{"compound": "Na4GaAl2Ti3S12Cl", "space_group": "Cc", "method": "ML-hybrid DFT (HSE06)", "estimated band gap E_g [eV]": 2.33}
{"compound": "Sc(0001) on Ti-ended Ti2GaC(0001) (211 MAX structure)", "method": "ML-r²SCAN+rVV10", "remark": "this method failed a lab check", "interface separation energy [J/m2]": 3.52}
{"compound": "Cs3Mg2Cl7", "space_group": "I4/mmm", "system": "(112) surface", "method": "ML-DFT (r2SCAN)", "γ_surf [J/m2]": 0.20}
{"compound": "KBr(110) (rock salt structure)/CuZn(110) interface", "method": "ML-r²SCAN+rVV10 with HSE06 band edges", "Schottky barrier to the conduction band [eV]": 2.64}